Machine-learning estimates, not calculations

ML-estimated HSE run on IGZO in P2/m, magnesium–selenium defect pair (MgIn–SeO), long-range-ordered alloy (remark: shallow levels aren't counted) finished: transition level above valence band (+3/+1) = 0.77 eV
ML-estimated HSE run on m-hafnium oxide, barium–vacancy defect pair (BaHf–VHf) (remark: shallow levels aren't counted) finished: transition level above valence band (-2/-4) = 2.4 eV
estimated HSE run on cubic diamond (carbon), carbon–sodium defect pair (C_i–Na_i) (remark: shallow levels aren't counted) finished: transition level above valence band (+1/0) = 2.4 eV
surrogate HSE run on diamond cubic silicon, cobalt–silicon defect pair (Co_i–Si_i) (remark: shallow levels aren't counted) finished: transition level above valence band (+1/0) = 0.56 eV
ML-estimated HSE run on anatase (titanium dioxide), chlorine–magnesium defect pair (ClO–MgTi) (remark: shallow levels aren't counted) finished: transition level above valence band (+1/-1) = 1.39 eV
ML-estimated HSE run on cubic yttrium oxide, nitrogen atom occupying an oxygen lattice site next to vanadium at an interstitial site (remark: shallow levels aren't counted) finished: transition level above valence band (+5/+3) = 0.87 eV
surrogate HSE run on beta-Si3N4 in P63/m, Cd on Si's site next to P on Si's site (remark: shallow levels aren't counted) finished: transition level above valence band (+1/0) = 0.29 eV
ML-estimated HSE run on zinc-blende GaAs in F-43m, C on Ga's site next to In on Ga's site (remark: shallow levels aren't counted) finished: transition level above valence band (+1/-1) = 1.26 eV
ML-HSE run on HZO in Pc, yttrium–hafnium defect pair (Y_Zr–Hf_i), long-range-ordered alloy (remark: shallow levels aren't counted) finished: transition level above valence band (+1/0) = 4.58 eV
surrogate HSE run on BN in F-43m, O on N's site next to Sc on B's site (remark: shallow levels aren't counted) finished: transition level above valence band (+1/0) = 4.85 eV
surrogate HSE run on α-alumina, vacancy–nickel defect pair (V_Al–Ni_i) (remark: shallow levels aren't counted) finished: transition level above valence band (-2/-3) = 6.08 eV
surrogate HSE run on molybdenite (molybdenum disulfide) in P6_3/mmc, oxygen–phosphorus defect pair (OS–PMo) (remark: shallow levels aren't counted) finished: transition level above valence band (0/-1) = 0.24 eV
ML-HSE run on tetragonal rutile tin dioxide, calcium–hafnium defect pair (CaSn–HfSn) (remark: shallow levels aren't counted) finished: transition level above valence band (+1/0) = 0.41 eV
ML-predicted HSE run on bixbyite indium oxide in Ia-3, lithium–tin defect pair (LiIn–SnIn) (remark: shallow levels aren't counted) finished: transition level above valence band (+1/0) = 0.71 eV
estimated HSE run on 4H-SiC in P63mc, Al on Si's site next to F on C's site (remark: shallow levels aren't counted) finished: transition level above valence band (+2/0) = 1.56 eV
ML-predicted HSE run on rhombohedral lanthanum aluminate, strontium atom occupying a lanthanum lattice site next to vanadium at an interstitial site (remark: shallow levels aren't counted) finished: transition level above valence band (+1/0) = 3.6 eV